Estimates, from a fitted model

For each compound: ML-estimated Debye temperature θ_D [K]; ML-estimated Young's modulus [GPa]; ML-estimated volume per atom [Å³]; ML-estimated thermal conductivity k [W/(m K)]; ML-estimated point of fusion [K]
SrCrP3, 350 95 19.11 3.63 1311
BaLaCuS3, 260 72 24.5 1.07 1554
V2OC, 660 306 9.54 19.8 2376
ZrNi2O4, 540 203 10.69 6.1 2198
CrAlEr, 310 115 19.16 3.77 1507
Sr2Mg5Co2Sb6, 260 74 25.6 1.50 1289
Ti1.6S0.4Co12P7, 490 254 11.48 3.17 1557
BaNbAsO3, 340 120 16.90 1.69 1630
CaOsCl, 220 71 22.2 5.4 1407
Ca2Zn3Si, 360 91 21.4 19.1 1226
GdScBi, 210 83 27.2 5.4 1912
K3TeS3ClO, 190 21.8 28.2 0.63 679
Nb2Ge0.73As0.27C (P63/mmc), 470 283 13.99 18.6 2322
SbTe, 170 47.8 31.7 1.05 846
La4IrZn, 170 51 29.2 0.68 1068
Nb2.68Mn0.32, 290 116 17.38 28.9 2189
Cd2Ge, 230 66 22.7 12.1 711
SrNiAl3, 380 106 19.56 26.5 1260
ZrNb1.4Se0.1S0.4, 310 175 18.64 5.7 2017
HoAlAu2, 180 72 18.96 21.1 1592
KAs2S6, 200 22.0 25.2 1.63 649
BeCo3N, 530 259 9.16 18.3 1470
LaAl3Se, 330 99 21.8 21.4 1528
SmRu4As12, 350 179 18.02 3.18 1530
TiB4W, 810 569 8.40 64 2910
CaPPt3, 200 155 17.03 11.3 1602
MnK4(FO)2, 320 48.4 18.59 1.50 1043
LaMnTaO, 260 124 17.61 4.24 1781
SnAs2O6, 320 68 13.93 5.2 1032
Co1.25C0.56N0.44, 490 235 8.80 6.4 1298
LaZnSn2, 250 84 25.2 16.4 1253
LaSr0.66Ba0.34NiO4, 380 155 13.45 3.06 1820